Throughout this document, values are a machine-learned model's estimates of what the named functional would produce, not calculations or measurements. Some random noise has been added.

The binding energy obtained with ML-HSE06 for an interstitial Zr atom as a nearest neighbour of the Sc_i defect in Si (Fd-3m) (remark: all defects neutral) is 1.5 eV.
For the binding energy (cost of moving the two defects far apart, all species neutral) for the Al_Si substitutional defect and the Sc-on-Si substitution on neighbouring sites in SiGe (F-43m), the ML-HSE06 value is 0.4 eV.
Checked the ML-HSE06 defect binding energy (pair and separate parts all uncharged, positive means bound) for B on the Si sublattice and a single W atom replacing Ge side by side in SiGe (F-43m) and got 0.5 eV.
Within the ML-HSE06 approximation, the defect-pair binding energy for SiGe, ordered as zinc blende (the real alloy is random) with an extra Pt atom between lattice sites sitting right next to the Au-on-Ge substitution (remark: all defects neutral) takes the value 1.1 eV.
Entry for the 1NN complex of substitutional Ru on the Ge site with Y at a site normally held by Ge in SiGe: ML-HSE06 binding energy (cost of moving the two defects far apart, all species neutral) = about 1.1 eV.
With the ML-HSE06 functional, the defect-pair binding energy (all species neutral, positive for attraction) for Mn at an interstitial site with a single vanadium atom replacing Si as its nearest neighbour in Si works out to about 1.6 eV.
Going by ML-HSE06, the stepwise interstitial binding energy for a dopant-vacancy complex of composition Te3V in Ge (Fd-3m) after capturing the Co_i defect (remark: all defects neutral) should be 2.0 eV.
The ML-HSE06 overall binding energy for a cluster of one B and two Te substituted next to a vacancy in Si (Fd-3m) (remark: all defects neutral) is 6.4 eV.
As for the nearest-neighbour configuration of the Ti interstitial and W occupying one Si site in Si (Fd-3m) (remark: all defects neutral), the pairwise binding energy with ML-HSE06 comes out at about 2.6 eV.
Within the ML-HSE06 approximation, the neutral-pair binding energy (positive when the pair is more stable than its separate neutral parts) for Te at a site normally held by Si in the first coordination shell of the Br-on-Si substitution in silicon takes the value 2.1 eV.
We report the ML-HSE06 total association energy (energy released when the vacancy and all dopants come together, all species neutral) for the dopant-decorated vacancy SBi3V in germanium as about 7.27 eV.
For the neutral-interstitial binding energy for an extra Nb atom between lattice sites bound to a vacancy whose nearest neighbours include three N in germanium, the ML-HSE06 value is about 3.6 eV.
For the defect binding energy (pair and separate parts all uncharged, positive means bound) for a single Mn interstitial as a nearest neighbour of substitutional Hf on the Ge site in germanium, the ML-HSE06 value is 1.41 eV.
For Zr occupying one Ge site as a nearest neighbour of the Al-on-Ge substitution in germanium (remark: all defects neutral), we find the ML-HSE06 defect-defect binding energy to be about 0.16 eV.
For the pair dissociation energy (energy needed to split the neutral pair into isolated neutral defects) for a single Pd interstitial and Sb on a host lattice site in adjacent positions in the Si lattice, the ML-HSE06 value is 0.59 eV.
The table lists the ML-HSE06 total complex binding energy (summed formation energies of the neutral constituents minus that of the neutral cluster) for a complex of one vacancy and one C and two In on adjoining lattice sites in silicon as 4.1 eV.
For the neutral-state binding energy for a pair of adjacent defects in SiGe, ordered as zinc blende (the real alloy is random) comprising interstitial Ta and a single Pt interstitial, the ML-HSE06 value is 1.0 eV.
